Approximate values from a learned model (not simulated directly).

At the ML-r2SCAN+rVV10 shifted to the HSE06 gap level, Ag₂Cd₇S₈ (silver cadmium sulfide) (space group P4̄m2, #115) shows a refractive-index anisotropy at 589 nm of 0.038. At the ML-r2SCAN shifted to the HSE06 gap level, Sr₃P₄ (strontium phosphide) (space group Fdd2, #43) shows a refractive-index anisotropy at 589 nm of 0.74. According to ML-r2SCAN+rVV10 shifted to the HSE06 gap, Sr2OBr2 (space group Ibam) has a refractive-index anisotropy at 589 nm of 0.025. According to ML-r2SCAN+rVV10 shifted to the HSE06 gap, K₂Hg₃F₈ (potassium mercury fluoride) (space group C2/m, #12) has a refractive-index anisotropy at 589 nm of 0.046. At the ML-r2SCAN shifted to the HSE06 gap level, TbB₂SbO₇ (space group C2/c, #15) shows a refractive-index anisotropy at 589 nm of 0.061. At the ML-r2SCAN shifted to the HSE06 gap with spin–orbit coupling level, SrRbIrF₆ (strontium rubidium iridium fluoride) (space group P3̄1c, #163) shows a refractive-index anisotropy at 589 nm of 0.0189. According to ML-r2SCAN shifted to the HSE06 gap with spin–orbit coupling, CdSbAt (space group P21/m) has a refractive-index anisotropy at 589 nm of 0.43. According to ML-r2SCAN shifted to the HSE06 gap, SrZnBeO₃ (strontium zinc beryllium oxide) (space group P1, #1) has a refractive-index anisotropy at 589 nm of 0.038. According to ML-r2SCAN shifted to the HSE06 gap, Pb₃Ga₃Se₂SbO₁₄ (space group P321, #150) has a refractive-index anisotropy at 589 nm of 0.0149. At the ML-r2SCAN shifted to the HSE06 gap level, Sr3Li2Zr6NpN12 (space group C2/c) shows a refractive-index anisotropy at 589 nm of 0.32. At the ML-r2SCAN+rVV10 shifted to the HSE06 gap level, Rb₂ZnS₂ (rubidium zinc sulfide) (space group P222, #16) shows a refractive-index anisotropy at 589 nm of 0.079. According to ML-r2SCAN shifted to the HSE06 gap, Li₂CaMg(PO₄)₂ (space group P2₁/c, #14) has a refractive-index anisotropy at 589 nm of 0.0112. At the ML-r2SCAN shifted to the HSE06 gap level, AgZrAsO₅ (space group C2/c, #15) shows a refractive-index anisotropy at 589 nm of 0.073. At the ML-r2SCAN+U shifted to the HSE06 gap level, H₃CrO₆ (space group R3̄, #148) shows a refractive-index anisotropy at 589 nm of 0.156. At the ML-r2SCAN+U shifted to the HSE06 gap level, MgMoF₆ (magnesium molybdenum fluoride) (space group R3̄, #148) shows a refractive-index anisotropy at 589 nm of 0.0117. According to ML-r2SCAN+rVV10 shifted to the HSE06 gap, Sb7HBrKNO4 (space group P21/c) has a refractive-index anisotropy at 589 nm of 0.53.